Output of a DFT surrogate for real and hypothetical materials:

ML-r2SCAN+rVV10 with HSE06 band edges run on monolayer PbI2 on Ag(111) (remark: this method failed a lab check) finished: Schottky barrier Φ_n = -0.25 eV
ML-r2SCAN with HSE06's shift run on amorphous Si0.6Al0.16B0.16Ti0.08O1.84 (remark: a learned potential made the glass; this method failed a lab check) finished: estimated band gap energy by the Tauc method = 4.78 eV
ML-r2SCAN+rVV10 run on hexagonal BN (0001) grown on orthorhombic Cs2S3 (110) (remark: this method failed a lab check) finished: work of separation per unit area = 0.23 J/m2
ML-r2SCAN+rVV10 run on Rh (111)/1L phosphorene finished: energy per unit area to separate the interface into unrelaxed slabs = 3.84 J/m2
ML-HSE06, on the structure from r2SCAN run on RbRhPtO4 [P21/m] finished: ion-clamped dielectric constant from the HSE06 hybrid functional = 4.84
ML-r2SCAN+D3 run on amorphous S0.59As0.3Si0.11 (remark: a learned potential made the glass) finished: estimated bandgap without tail states = 2.31 eV
ML-HSE run on ordered NaIn0.5Al0.5Se2 [P21] finished: estimated band gap = 2.93 eV
ML-r²SCAN run on amorphous Cu32Zr36Si32 (remark: a learned potential made the glass; the modulus is about 15% above a fully relaxed glass's) finished: E-modulus = 130 GPa
ML-HSE run on BaGaSbAu11 [R-3m] finished: estimated band gap = 0.00 eV
ML-r²SCAN run on Y2AlSc7 [P-4m2] finished: estimated band gap = 0.00 eV
ML-r²SCAN run on BaAuSI [Cmme] finished: electronic contribution to the dielectric constant = 5.15
ML-r²SCAN run on Ca2Ag5(101) slab [Ibam] finished: vacuum work function = 3.35 eV